{"formula": "N2O5", "sg": "Pbam", "xc": "ML-r2SCAN", "optical permittivity ε_opt": 2.56}
{"formula": "MoPd", "sg": "P21/m", "case": "(001) surface", "xc": "ML-PBEsol", "work function φ [eV]": 4.89}
{"formula": "Fe5O2F8", "sg": "P21", "case": "(100) surface, from the bulk band edges", "xc": "ML-HSE06", "valence band maximum below the vacuum level [eV]": 6.34}
{"formula": "spiroffite (Mn2Te3O8)", "xc": "ML-r2SCAN+U", "mh [m_e]": 11.3}
{"formula": "(011)-oriented RaIn2Te4 surface", "sg": "Cccm", "xc": "ML-r2SCAN", "valence band maximum below the vacuum level [eV]": 5.73}
{"formula": "non-crystalline Ge15.4Pb15.4Zr7.7O61.5", "xc": "ML-r2SCAN+rVV10", "remark": "a learned potential made the glass", "density (d) [g/cm^3]": 6.15}
{"formula": "InAsP (P content 81.25%)–Al0.6875Ga0.3125As0.5P0.0625Sb0.4375 heterointerface on a (001) InP substrate", "xc": "ML-HSE06+SOC", "remark": "this method failed a lab check", "conduction-band edge of Al0.6875Ga0.3125As0.5P0.0625Sb0.4375 above that of InAs0.1875P0.8125 [eV]": 0.75}
{"formula": "ordered RaSr0.5Ca0.5La4O8", "sg": "P31c", "xc": "ML-r2SCAN", "electron effective mass m* [m_e]": 0.92}
{"formula": "OsB2/Si(001) contact, with interfacial Ga", "xc": "ML-r2SCAN with HSE06 band edges", "remark": "this method failed a lab check", "n-type barrier height [eV]": 0.56}
{"formula": "In0.1875Al0.8125As0.8125Sb0.1875–GaAsP (P content 18.75%) heterointerface on a (001) GaAs substrate", "xc": "ML-HSE06+SOC", "remark": "this method failed a lab check", "conduction-band edge of GaAs0.8125P0.1875 above that of In0.1875Al0.8125As0.8125Sb0.1875 [eV]": 0.02}
{"formula": "WIr3 on Ge(110)", "xc": "ML-r2SCAN", "interface energy E_int [J/m^2]": 1.08}
{"formula": "N14H6K2O18Tb2", "sg": "P-1", "xc": "ML-r2SCAN+rVV10", "heat of formation [eV per atom]": -0.87}
{"formula": "Li3NbO4", "sg": "I-43m", "case": "W substitutional on Nb", "xc": "ML-HSE06", "remark": "further charges may be stable", "(0/-) defect level above the top of the valence band [eV]": 4.90}
{"formula": "TiC/CdS(0001) contact", "xc": "ML-r2SCAN", "interface energy E_int [J/m^2]": -0.37}
{"formula": "Cu(001) on LaScO3(010)", "xc": "ML-r2SCAN+rVV10", "remark": "this method failed a lab check", "ideal work of separation [J/m^2]": 1.37}
{"formula": "Ca4Te3", "sg": "R-3m", "xc": "ML-HSE06", "estimated energy band gap [eV]": 0.00}